formula & symmetry & theory & resistivity ρ at 300 K [μΩ-cm] \\
\hline
rhombohedral As8Au3Ni & #148 & ML-r²SCAN & 31.4 \\
Zr5B4Pd5Rh6 & Cm & ML-r²SCAN & 57 \\
Y8Mg2In & C2/m & ML-r²SCAN & 135 \\
orthorhombic CrCuSrTe3 & #63 & ML-r²SCAN & 105 \\
hexagonal AlCd4PdSc2 & #189 & ML-r²SCAN & 32.1 \\
hexagonal zirconium tin carbide & #194 & ML-r²SCAN & 16.6 \\
orthorhombic Hf4MgN2 & #63 & ML-r²SCAN & 36.7 \\
orthorhombic Al6Si8SrY3 & #64 & ML-r²SCAN & 34.1 \\
SrRb2Ge2 & I4/mmm & ML-r²SCAN & 66 \\
tetragonal Ag9Fe12Ga2Mn7 & #129 & ML-PBEsol & 21.3 \\
orthorhombic CGeTh3 & #63 & ML-r²SCAN & 72 \\
orthorhombic Hf6Pd5Pt9Ru4 & #38 & ML-r²SCAN & 30.8 \\
orthorhombic Co2LaSb3 & #65 & ML-PBEsol & 40.9 \\
tetragonal PbSr & #123 & ML-PBEsol & 26.6 \\
tetragonal GaGeMn & #129 & ML-PBEsol & 53 \\
SrAu2Si2 & I4/mmm & ML-r²SCAN & 15.6 \\
orthorhombic C2Fe4Ga & #63 & ML-r²SCAN & 63 \\
cubic Pd5S6 & #212 & ML-r²SCAN & 89 \\
orthorhombic Al5Au3Sc2 & #72 & ML-r²SCAN & 33.5 \\
monoclinic C14Rb2Te3 & #10 & ML-r²SCAN & 14.0 \\
Sc8Ge & Pmm2 & ML-r²SCAN & 132 \\
orthorhombic Cu2Y & #74 & ML-PBEsol & 28.6 \\
Ca3YbAl2Cu3Ge2 & R3 & ML-PBEsol + spin-orbit coupling & 49 \\
tetragonal GaYb & #123 & ML-PBEsol & 15.0 \\
TaZr5N6 & F-43m & ML-r²SCAN & 24.6 \\
RuCuGe24Si32P6 & P1 & ML-r²SCAN & 100 \\
orthorhombic Ca4Rh & #63 & ML-r²SCAN & 17.2 \\
Sc3ZnTe2O & Imm2 & ML-r²SCAN & 93 \\
tetragonal Ga8Ni4Sr & #139 & ML-PBEsol & 19.8 \\
rhombohedral B4P4Zn & #160 & ML-PBEsol & 26.2 \\
trigonal Al4Si4Zr & #164 & ML-r²SCAN & 48 \\
ScTi3C3N & P4/nmm & ML-PBEsol & 17.8 \\